Machine-learning estimates, not calculations

cubic RhSi(110)/tetragonal Pt2Si(100); surrogate r2SCAN+rVV10; work of separation W_sep: 2.89 J/m2
orthorhombic BaBr2(001)/rhombohedral SbI3(01-12); surrogate r2SCAN+rVV10; work of separation W_sep: 0.25 J/m2
monoclinic HfO2(11-1)/wurtzite CuI(10-10); surrogate r2SCAN+rVV10; work of separation W_sep: 0.46 J/m2
cubic TiIr3(100)/hexagonal Ru(10-10); surrogate r2SCAN+rVV10; work of separation W_sep: 5.93 J/m2
Pm-3n Mo3Ge(100) on Fm-3m SrTe(100); surrogate r2SCAN+rVV10 (remark: this method failed a lab check: work of separation); work of separation W_sep: 1.31 J/m2
fcc Cu(110)/B1 LiF(100); surrogate r2SCAN+rVV10 (remark: this method failed a lab check: work of separation); work of separation W_sep: 0.46 J/m2
tetragonal NbPd3(001)/hexagonal PtSn(10-10); surrogate r2SCAN+rVV10; work of separation W_sep: 2.74 J/m2
face-centered cubic Rh(110)/tetragonal CuGaTe2(110); surrogate r2SCAN+rVV10 (remark: this method failed a lab check: work of separation); work of separation W_sep: 2.53 J/m2